{"formula": "triclinic BaKS₃", "sg": "P-1", "xc": "ML-DD-r²SCANH with spin-orbit coupling", "smallest vertical gap relative to the band gap Eg, both from DD-r2SCANH [eV]": 0.081}